Surrogate-model predictions

With ML-HSE06 hybrid DFT, we obtain for Ca₂ZnC₂Se₅O₂ [#84] an ion-clamped dielectric constant of 4.41.
Calculations on BaIrGeBi [P4/nmm] with ML-r2SCAN+rVV10 yield a B0 of 56 GPa.
Calculations on a film of CoSi on GaN (000-1) with ML-r2SCAN meta-GGA yield an interface energy E_int of 1.79 J m-2.
Calculations on LiTiSCl₃ [#147] with ML-r2SCAN meta-GGA yield an effective mass (holes) of 1.96 m₀.